# Surrogate-model predictions for known or invented materials

crystal, symmetry, theory, E_coh [eV/atom]
barium indium nitride (Ba₃InN), "P1̄, No. 2", ML-r2SCAN+rVV10, 3.37
MnFeSe4, C2/m, ML-r2SCAN+rVV10, 3.66